Q: What does ML-r²SCAN+rVV10 give for Mn₅TeCl₉ (P2₁/c)?
A: The compression modulus is 34.5 GPa.

Q: What does ML-r²SCAN+rVV10 give for a-SiO₂-B₂O₃-CaO (20.1 mol% CaO and 11.7 mol% B₂O₃, balance SiO₂) (remark: a learned potential made the glass)?
A: The Young modulus is 57 GPa.